# Predictions of a model fitted to DFT for materials that may not exist (not first-principles results)

We ran ML-DFT (r2SCAN) on tetragonal CaMgNiGe2 in I-4m2 and found that its formation energy is -0.46 eV per atom.
When monoclinic Zn2Ni2Ga in C2/c is calculated with ML-DFT (r2SCAN), the bulk modulus B is 143 GPa.